Learned estimates of DFT results

formula & symmetry & system & theory & result \\
\hline
Dy2FeC4 & Ibam & - & ML-r²SCAN & optical dielectric constant (real part, 633 nm) 8 \\
LaAlCrN$_4$ & P2$_1$/m & - & ML-r2SCAN+SOC & linear-in-k valence-band spin-splitting parameter 0.000 eV Å \\
PdNiF$_4$ & Pmn2$_1$ & - & ML-r2SCAN+U & logarithmic volume derivative of the magnetic moment 0.1 \\
Nb3N5 & Cmcm & (100) surface & ML-r²SCAN & scalar surface stress ½ Tr f (positive if tensile) 2.1 N/m \\